Estimated by a model fitted to DFT

## tetragonal GeO2, Fe substituting for Ge adjacent to one Ca atom in place of a host Ge atom
surrogate HSE06 results
remark: shallow levels aren't counted
+1/0 ionization level above the VBM: 0.57 eV

## Hf0.5Zr0.5O2 in hafnia's polar orthorhombic form, with Hf and Zr in alternate (001) planes, nearest-neighbor pair of a K_Zr substitution and arsenic on the hafnium site
estimated HSE06 results
remark: shallow levels aren't counted
thermodynamic +1/0 level above the valence band: 0.96 eV

## c-In2O3, As_O-Cu_i complex
ML-HSE06 results
remark: shallow levels aren't counted
ε(+6/+4) referenced to the valence band edge: 0.81 eV

## polar orthorhombic HfO2, W_Hf-Cu_i complex
ML-predicted HSE06 results
remark: shallow levels aren't counted
E(+3/+2) − E_VBM: 2.87 eV

## InGaZnO4 [P2/m], Sr_Zn substitution beside an Ag_In substitution, an ordered alloy
ML-HSE06 results
remark: shallow levels aren't counted
E(-1/-2) − E_VBM: 1.44 eV

## Si2N2O [Cmc21], complex of an oxygen vacancy and an iron atom at an interstitial site
ML-estimated HSE06 results
remark: shallow levels aren't counted
transition level above valence band (-1/-2): 6.12 eV

## β-Si3N4, B on Si's site next to a vacancy of Si
surrogate HSE06 results
remark: shallow levels aren't counted
location of ε(-3/-4) above the valence band edge: 3.55 eV

## silicon, complex of carbon at a silicon site and interstitial manganese
surrogate HSE06 results
remark: shallow levels aren't counted
transition level for +1/0 relative to the VBM: 0.84 eV

## alpha-quartz SiO2, Na at a site normally held by Si adjacent to the Ca_Si substitutional defect
ML-predicted HSE06 results
remark: shallow levels aren't counted
energy of the -3/-4 transition above the valence band top: 4.93 eV

## anatase TiO2, complex of S substituting for O and interstitial Cu
ML-predicted HSE06 results
remark: shallow levels aren't counted
thermodynamic +8/+7 level above the valence band: 1.06 eV

## HfSiO4 [I41/amd], nearest-neighbor pair of P on the Si site and Ag on the Hf site
surrogate HSE06 results
remark: shallow levels aren't counted
-4/-6 level, VBM-referenced: 7.2 eV

## m-ZrO2, oxygen on the zirconium site paired with tantalum replacing a zirconium atom
ML-HSE06 results
remark: shallow levels aren't counted
transition level above valence band (-3/-4): 4.86 eV

## 3C-SiC [F-43m], one Cl atom in place of a host C atom in the first coordination shell of the B-on-Si substitution
ML-estimated HSE06 results
remark: shallow levels aren't counted
transition level above valence band (+1/0): 2.13 eV

## corundum (Al2O3), Cl on O's site next to Sn on Al's site
ML-estimated HSE06 results
remark: shallow levels aren't counted
0/-2 charge-state transition energy above the VBM: 7.75 eV

## β-Ga2O3 [C2/m], Fe occupying one Ga site directly beside Ta substituting for Ga
ML-predicted HSE06 results
remark: shallow levels aren't counted
+2/+1 charge-state transition energy above the VBM: 2.85 eV

## wurtzite AlN [P63mc], Nb on Al's site next to Sc on Al's site
ML-HSE06 results
remark: shallow levels aren't counted
-1/-2 ionization level above the VBM: 5.51 eV